ML-r²SCAN+rVV10 predicts that calcium cadmium copper selenide (Ca2CdCuSe4) [I-42m] (absolute temperature 300 K) has a median speed (heat carriers) of 1.72 km/s.
ML-r2SCAN predicts that Li3B4C4 [P2/m] (remark: probably metallic, and in good metals electrons carry most of the heat) has a minimum lattice thermal conductivity of 3.03 W/(m K).